# Estimates from a network trained on simulations for possibly hypothetical materials (not first-principles results)

[ML-r2SCAN+rVV10] La₂ThS₄Po(102) surface in P4/mmm, no. 123: VBM depth below vacuum = 4.6 eV
[ML-HSE06 with spin–orbit coupling] In₀.₄₃₇₅Ga₀.₅₆₂₅P₀.₈₇₅Sb₀.₁₂₅/Ga₀.₇₅In₀.₂₅As, pseudomorphic on In₀.₃₁₂₅Al₀.₆₈₇₅P(001) (remark: this method failed a lab check): valence band offset of In₀.₄₃₇₅Ga₀.₅₆₂₅P₀.₈₇₅Sb₀.₁₂₅ with respect to In₀.₂₅Ga₀.₇₅As = -0.2 eV
[ML-r2SCAN with HSE06 band edges] IrGa on InAlAs2(001) (remark: this method failed a lab check): n-SBH = 0.6 eV
[ML-r2SCAN] NaTlOsF₆ in P312, no. 149: bulk modulus B0 = 26 GPa
[ML-r2SCAN] LaSn on amorphous HfO2 (remark: a learned potential made the glass): work of separation with slabs frozen at the interface geometry = 2.5 J m-2
[ML-r2SCAN+rVV10] melt-quenched amorphous Si₂₄As₄₈Te₂₈ (at.%) (remark: a learned potential made the glass): energy of formation from the elements = 0.1 eV/atom
[ML-r2SCAN+rVV10 with HSE06 band edges] fcc Al(100)/trigonal BaMg₂Sb₂(0001), lattice match 2 (remark: this method failed a lab check): n-SBH = 0.5 eV
[ML-r2SCAN+rVV10] monolayer PbI₂ contacted by Td-WTe₂: unrelaxed interfacial cleavage energy = 0.2 J m-2
[ML-r2SCAN+rVV10 with HSE06 band edges] Ta(110)/Sr-terminated SrSnO₃(010) (orthorhombic perovskite type): n-SBH = -0.3 eV
[ML-r2SCAN] Li₂ZnSn in F4̄3m, no. 216: bulk modulus B0 = 48 GPa
[ML-r2SCAN+U] La2FeNi5Rh4O16 in R-3 (remark: without LO-TO splitting): highest Γ-point phonon frequency = 641 cm⁻¹
[ML-r2SCAN] Hf3Ti3Ge2B in P-62m: shear modulus μ = 103 GPa
[ML-HSE06] Rb₂LiAlP₂ in Ibam, no. 72, Va_P center (remark: further charges may be stable): acceptor ionization energy (0/1-) = 2.2 eV
[ML-TASK] TbTaO₄ (terbium tantalate) in I4₁/amd, no. 141 (remark: 4f levels left out): estimated band gap = 6.1 eV
[ML-r2SCAN] Cu (copper) in Fm3̄m, no. 225, dilute solid solution of iridium: solution energy relative to the elemental solute = 0.3 eV
[an ML model of a learned potential] melt-quenched amorphous Ge₅₃Si₄₇ (at.%): density ρ = 4.3 g/cc